## AuSi2 in No. 205
ML-r2SCAN meta-GGA results
predicted band gap: 0.00 eV